Surrogate-model predictions

| Crystal | Method | Remark | Work of separation [J/m^2] |
|---|---|---|---|
| film of cubic Cu(111) on tetragonal AgInS2(101) | ML-predicted r2SCAN+rVV10 | this method failed a lab check: work of separation | 1.46 |
| film of cubic Li(100) on cubic MgCu2(100) | ML-predicted r2SCAN+rVV10 | - | 2.06 |
| film of hexagonal Ti2AlN(0001) on InSe(0001) (P63/mmc) | ML-predicted r2SCAN+rVV10 | this method failed a lab check: work of separation | 2.34 |
| film of cubic TiRu(110) on orthorhombic LiB3O5(100) | ML-predicted r2SCAN+rVV10 | this method failed a lab check: work of separation | 1.31 |
| Pnma GdScO3(100) on Ia-3 La2O3(110) | ML-predicted r2SCAN+rVV10 | - | 1.47 |
| film of TiSi2(021) (Cmcm) on cubic PdAs2(110) | ML-predicted r2SCAN+rVV10 | - | 1.93 |
| film of hexagonal NbB2(11-20) on orthorhombic BiInO3(100) | ML-predicted r2SCAN+rVV10 | this method failed a lab check: work of separation | 2.27 |
| La(001) on TiAl-ended Ti3AlC(111) (antiperovskite structure) | ML-predicted r2SCAN+rVV10 | this method has passed no lab check, and failed one on pairs that react | 2.53 |
| film of orthorhombic ZrSi2(010) on monoclinic Ni3Sn4(001) | ML-predicted r2SCAN+rVV10 | - | 2.45 |
| film of tetragonal Y2BiO2(001) on orthorhombic Ca2Si(001) | ML-predicted r2SCAN+rVV10 | this method failed a lab check: work of separation | 1.41 |
| Pmn21 TaIrTe4(001) on Pm-3n Nb3Pt(111) | ML-predicted r2SCAN+rVV10 | - | 2.06 |
| film of tetragonal WB(001) on tetragonal CuAu(101) | ML-predicted r2SCAN+rVV10 | - | 3.18 |